- CaSc/a-ZrO$_{2}$, with 2 interfacial O atoms per nm²: ML-DFT-r2SCAN (remark: a learned potential made the glass) rigid work of separation 4.31 J/m2
- Nb$_{3}$Ba/a-ZrO$_{2}$, with 2 interfacial O atoms per nm²: ML-DFT-r2SCAN (remark: a learned potential made the glass) rigid work of separation 2.83 J/m2